Approximate values from a learned model for known or invented materials

crystal; space group; system; functional; remark; result
In2Te3; P-3m1; neutral Te vacancy, Te-rich; ML-r2SCAN; -; ΔEf 1.1 eV
cubic FeCo(110) on orthorhombic LaAsTe(101); -; -; ML-r²SCAN+rVV10; this method failed a lab check; work of separation 1.7 J m-2
Sr2Zr7O16; Cmc21; Al on Zr's site; ML-HSE06; further charges may be stable; (0/−) defect level above the top of the valence band 1.1 eV
orthorhombic nickel molybdate; Cmcm, no. 63; -; ML-HSE06; -; predicted energy gap 4.5 eV
monoclinic zinc mercury bromide ZnHgBr4; P2_1/c, no. 14; -; ML-r2SCAN; -; predicted energy gap 2.6 eV
orthorhombic intermetallic Zr4Zn3Ga; Pmm2, no. 25; -; ML-r2SCAN; -; unscreened plasma frequency 3.5 eV
orthorhombic magnesium zinc tin fluoride Mg2ZnSnF8; Cmmm, no. 65; -; ML-r2SCAN; -; hole mass 2.2 mₑ
tetragonal Mo3B2(201)/rhombohedral Bi2GeTe4(0001) Schottky contact; -; -; ML-r²SCAN+rVV10 with HSE06 band edges; this method failed a lab check; electron barrier height -0.4 eV
cubic cerium disulfide; Fm-3m, no. 225; point defect Y_{Ce}; ML-r²SCAN with HSE06 band edges; further charges may be stable; (+/0) defect level above the top of the valence band 0.4 eV
Al0.875Ga0.125Sb/In0.5625Al0.4375As0.4375P0.5625 on InP(001); -; -; ML-HSE06+SOC; this method failed a lab check; Ec(In0.5625Al0.4375As0.4375P0.5625) - Ec(Al0.875Ga0.125Sb) -0.2 eV
trigonal intermetallic Y3Pd2Ga4; P-3m1, no. 164; -; ML-MS2; -; ΔHf -0.8 eV atom⁻¹
a-Zr0.77Co0.23; -; -; ML-r2SCAN; "a learned potential made the glass; the modulus is about 15% above a fully relaxed glass's"; Young's modulus 70 GPa